At the ML-r2SCAN meta-GGA level, V3SiTe2As6 (Imm2, #44) shows a −Re(ε)/Im(ε) at a wavelength of 633 nm of 0.0.
At the ML-r2SCAN meta-GGA level, TiNiPdPt (I-4m2) shows a −Re(ε)/Im(ε) at a wavelength of 633 nm of 0.0.
According to ML-r2SCAN meta-GGA, TaNb14Ru (Immm, #71) has a −Re(ε)/Im(ε) at a wavelength of 633 nm of 0.2.
According to ML-r2SCAN meta-GGA, AgAu5Mg6 (C2/m, #12) has a −Re(ε)/Im(ε) at a wavelength of 633 nm of 1.7.